Estimates, from a fitted model

For each compound: ML-estimated volume per atom [Å^3]; ML-estimated enthalpy of formation from the elements [eV/atom]; ML-estimated Young modulus [GPa]
YbGa8Ni4: 14.65, -0.46, 152
Sb2BrF14.7Cl0.3 (P2_1/c): 15.53, -1.85, 18.0
SmCoIn5O10: 12.66, -2.11, 164
CoSeBr7: 32.6, -0.35, 15.3
TbBSClF7: 16.70, -2.78, 25.5
Nb3RbVI11: 34.8, -0.79, 24.9
Cu2SiO4: 10.56, -1.79, 143
K4Cu4Br10O: 27.8, -1.11, 18.9